Machine-learning estimates, not calculations

- monoclinic HfO2 (P21/c, monoclinic), lithium-carbon pair (Li_i–C_Hf): surrogate hybrid DFT (HSE06) association energy for neutral pair from neutral constituents (energy cost of separating the pair) 2.8 eV
- 4H-SiC (P63mc), As on Si's site next to Ni on C's site: surrogate hybrid DFT (HSE06) association energy for (As_Si-Ni_C)[0] formed from As_Si[+1] + Ni_C[-1] (energy cost of separating the pair) 1.26 eV